Estimates, from a fitted model

# ML-estimated dielectric constant
MoNiS$_4$ is 13
ScNiF5 is 6.1
B$_{0.059}$Li$_{0.75}$Na$_{2.25}$O$_{4.089}$Sb is 10
HSc(IO3)4 is 13
TlCrS$_3$ is 19
Pb$_3$Br$_2$Se$_2$ is 52
C$_3$Cu is 6.6
Cs$_{0.05}$Li$_{0.95}$NbIn$_{0.027}$O$_3$ is 41
LaSe$_3$ is 14
NdSiS3 (Pnma) is 14
Ho$_2$TeO$_2$ is 20
AgTa0.29Nb0.71O3 (Pbcm) is 290
CrFeF5 is 6.8
Dy1.44Y0.56O3 (Ia-3) is 12
La$_2$MgGeO$_6$ is 22
ScSbO$_4$ is 15
AlPTiO6 is 10
ZnGeTeO6 is 12
Rb2V3FeO8 is 10
Ca$_{0.65}$Sr$_{0.35}$MnO$_3$ is 37
CuTm2Se4 is 14
Ba$_2$InNb$_{0.8}$Ta$_{0.2}$Mo$_{0.02}$O$_{6.06}$ is 31
Zn4Bi6O13 is 27
Ba$_{0.1}$Sr$_{0.9}$Te is 10